Machine-learning estimates, not calculations

At the ML-estimated HSE06 level, a phosphorus–tantalum defect pair ($\mathrm{P_{Hf}}$–$\mathrm{Ta_{Hf}}$) in monoclinic HfO$_{2}$ (P2$_{1}$/c, no. 14) (remark: shallow levels aren't counted) shows an E$_{CBM}$ - E(2-/3-) of 0.57 eV.
At the estimated HSE06 level, the complex formed by carbon on the gallium site and vanadium in an interstitial position in gallium nitride (GaN) (remark: shallow levels aren't counted) shows an E$_{CBM}$ - E(2+/1+) of 0.73 eV.